Rough figures, taken from calculations and perturbed at random

Calculations on a defect pair of a B-on-C substitution and a vanadium-on-Si substitution in 4H-SiC with approximate HSE yield a charge-state transition level (0/-1) referenced to the VBM of 2.18 eV.